Machine-learning estimates, not calculations

[ML-predicted r²SCAN+rVV10] P-43n Ag3PO4(110) on P-43m Cu3TaTe4(110): work of separation = 1 J/m^2
[ML-predicted r²SCAN+rVV10] α-Co2Si (001)/orthorhombic Si2CN4 (100) (remark: this method failed a lab check: work of separation): work of separation = 1.6 J/m^2